Crystal  Symmetry  System  Theory  Result
tetragonal GaAu6Al2  P4_2/mnm, no. 136  -  ML-DFT (r2SCAN)  predicted bandgap energy 0.00 eV
orthorhombic ordered Hf0.5Ti0.5NiH3  Amm2, no. 38  (111) slab  ML-RPBE  DFT-RPBE adsorption energy E_ads of N -0.72 eV